At the ML-r2SCAN+U, with HSE06's ε∞ level, rhombohedral Mn2Cr2SiO6 in R3m shows a static relative permittivity of 10.7.
At the ML-r2SCAN level, rhombohedral Pr3ScO6 in R-3 shows a static relative permittivity of 14.9.
At the ML-HSE06 level, triclinic La2HfAsO7F in P-1 shows a static relative permittivity of 14.8.
At the ML-r2SCAN and r2SCAN+rVV10 level, monoclinic LiSc2Ga5Se3S8 in C2 shows a static relative permittivity of 10.5.
At the ML-PBEsol+U level, monoclinic Co7Sb2O12 in C2 shows a static relative permittivity of 11.4.
According to ML-r2SCAN and r2SCAN+rVV10, InF3 in C2/m has a static relative permittivity of 5.14.
According to ML-r2SCAN, orthorhombic Ca4PoSe3O12 in Amm2 has a static relative permittivity of 11.6.
At the ML-r2SCAN+U and HSE06 level, triclinic Li2Mn3(BO3)3 in P-1 shows a static relative permittivity of 9.1.
At the ML-r2SCAN level, tetragonal RbAuO in I4/mmm shows a static relative permittivity of 6.25.
According to ML-r2SCAN, orthorhombic SrB4O7 (strontium tetraborate) in Pnma has a static relative permittivity of 8.8.
According to ML-r2SCANh, Cu2ZnO4 in I41/a has a static relative permittivity of 13.6.
According to ML-r2SCAN and r2SCAN+rVV10, NiCaSnSe4 in I-4 has a static relative permittivity of 12.2.
At the ML-PBE0 level, Ga32O47Te in C2 shows a static relative permittivity of 12.7.
At the ML-r2SCAN level, orthorhombic NaLiNdCuOSeS in Pmmn shows a static relative permittivity of 15.4.
At the ML-r2SCAN level, trigonal GeSi4H2 in P-3m1 shows a static relative permittivity of 9.4.
At the ML-r2SCAN level, monoclinic RaZn3O4 in Cm shows a static relative permittivity of 13.2.
According to ML-r2SCANh, orthorhombic KMg4P3 in Cmcm has a static relative permittivity of 13.6.
According to ML-r2SCAN, Mg3MoN4 in Pmn21 has a static relative permittivity of 9.5.
At the ML-r2SCAN and r2SCAN+rVV10 level, orthorhombic CaGa2Se4 (calcium selenogallate) in Pmn21 shows a static relative permittivity of 11.3.
At the ML-HSE06+D3 level, AgAlSi2P4 in I-42m shows a static relative permittivity of 10.4.
According to ML-r2SCANh, monoclinic Na3VBi2S3O4 in Cm has a static relative permittivity of 20.6.
According to ML-HSEsol, trigonal SrMg2Si4P2 in P3121 has a static relative permittivity of 15.1.
At the ML-r2SCAN level, monoclinic BiVO4 (bismuth vanadate) in P21/c shows a static relative permittivity of 40.8.
According to ML-r2SCANh, orthorhombic BiScSe3 in Pnma has a static relative permittivity of 29.1.
At the ML-r2SCAN and r2SCAN+rVV10 level, trigonal Pt3P2Se8 in P-3m1 shows a static relative permittivity of 8.2.
According to ML-r2SCAN, monoclinic CaTiGeO5 in C2/c has a static relative permittivity of 50.3.
At the ML-r2SCAN and r2SCAN+rVV10 level, tetragonal CdZnSnSe4 in I-4 shows a static relative permittivity of 10.2.
At the ML-r2SCAN and r2SCAN+rVV10 level, orthorhombic Ca4S3Se in Pmm2 shows a static relative permittivity of 10.5.
According to ML-r2SCAN, sillenite Bi12GeO20 has a static relative permittivity of 44.7.
At the ML-r2SCAN level, trigonal LuYCu2O4 in P-3m1 shows a static relative permittivity of 10.6.
According to ML-r2SCAN, BeZnGe2As4 in I-4 has a static relative permittivity of 13.4.
According to ML-r2SCAN+U, trigonal Li5Fe3Sb2O10 in P-31c has a static relative permittivity of 24.5.